Approximate values: calculated results with some random noise added.

If you need the valence offset (film less substrate) for Fm-3m ZrO2(111) on R-3m Sb2Te3(0001), approximate r2SCAN+rVV10 with HSE06 band edges gives about -2.57 eV.
Density functional theory with approximate HSE06 puts the binding energy (positive if they attract) (between neutral defects) for the Hf-Hf pair (HfAl–HfAl) in rhombohedral lanthanum aluminate (remark: the host may rearrange around Hf_Al–Hf_Al(0)) at about 0.4 eV.
For Ta on Hf's site next to interstitial H in monoclinic HfO2 (P21/c), we find the approximate HSE06 metastable transition level below conduction band (+2/+1) to be about 1.53 eV.
The table lists the approximate r2SCAN segregation energy at the deepest site for vanadium in the Ir matrix (T = 850 K) as -0.4 eV.
For the Si-on-Al or Si-on-Ga substitutional defect at the interface of Al0.25Ga0.75As on (001) GaAs (0.78×10¹⁴/cm²), we find the approximate r2SCAN segregation energy (from the interior of Al0.25Ga0.75As) to be -0.01 eV.
The lowest energy found relative to the nearest pair (charge 0, 3.75 Å apart) for the F-Sc pair (FO–ScZr) in monoclinic zirconia, according to approximate r2SCAN, is about 0.32 eV.
[approximate PBE0] The transition level above valence band (0/-2) for the Mg-Sr pair (MgAl–SrLa) in rhombohedral lanthanum aluminate is 1.03 eV.
Property: binding energy (positive if they attract) (between neutral defects); system: the vacancy-O pair (V(Si)–O(i)) in zincblende Si0.5Ge0.5 (atomically ordered alloy) (remark: v_Si–O_i(0) can rearrange into a lower defect); approximate HSE06 value: 1.07 eV.
